crystal; symmetry; case; method; remark; result
pyrite CuS2(100)/tetragonal Cu2HgGeS4(001) Schottky contact; -; -; ML-r2SCAN+rVV10 with HSE06 band edges; this method failed a lab check; Schottky barrier Φn 0.7 eV
ZnxCd1−xSe (x = 0.1875)–GaAs1−xSbx (x = 0.9375) heterointerface grown on InP(001); -; -; ML-HSE06+SOC; this method failed a lab check; valence band lineup (Zn0.1875Cd0.8125Se measured from GaAs0.0625Sb0.9375) -1.6 eV
In3O4F; Cmcm, No. 63; -; ML-r2SCAN; -; E_f -2.0 eV per atom
trigonal Sb2Te(0001)/cubic GaAs(111)B stack; -; -; ML-r2SCAN+rVV10; this method failed a lab check; W_sep 0.5 J/m²
Ti10Mn5Fe3Co2; Cmme, No. 67; -; ML-HSE06; -; estimated bandgap 0.0 eV
ScTi3N4; Cmmm, No. 65; -; ML-PBEsol; -; bulk resistivity at room temperature 16 micro-ohm cm
amorphous ZrCuTa alloy (atomic ratio Zr:Cu:Ta = 68:22:10); -; -; ML-r2SCAN; a learned potential made the glass; ΔEf 0.1 eV per atom
orthorhombic MoP2(010)/cubic PbS(100) stack; -; -; ML-r2SCAN+rVV10; this method failed a lab check; W_sep 0.5 J/m²
CaIn2S4; Imma; -; ML-r2SCAN; -; rigidity modulus 24 GPa
a-Si–Al–O–N (23.6 at.% Si, 12.7 at.% Al, 58.6 at.% O and 5.1 at.% N); -; -; ML-r2SCAN; a learned potential made the glass; static relative permittivity 5.3
In0.0625Al0.9375As0.0625P0.9375–GaAs heterointerface grown on GaAs(001); -; -; ML-HSE06+SOC; this method failed a lab check; valence band lineup (In0.0625Al0.9375As0.0625P0.9375 measured from GaAs) -0.9 eV
La2Si4O11; P-1, No. 2; La_i, optimal growth conditions for forming the defect; ML-r2SCAN+rVV10 with HSE06 band edges; further charges may be stable; energy of defect formation with the Fermi level at the gap centre 2.7 eV
Ba2SbTe5; R-3m, No. 166; -; ML-r2SCAN; -; rigidity modulus 14 GPa
TiSi2(010) [Cmcm]/hexagonal WSe2(0001) stack; -; -; ML-r2SCAN+rVV10; this method failed a lab check; W_sep 0.9 J/m²
Bi(0001) in contact with Y2O3(110) (bixbyite structure); -; -; ML-r2SCAN+rVV10; this method failed a lab check; W_sep 0.5 J/m²
amorphous Ta39Ge35Al19Zn7 oxide; -; -; ML-r2SCAN+rVV10; a learned potential made the glass; tensile modulus 82 GPa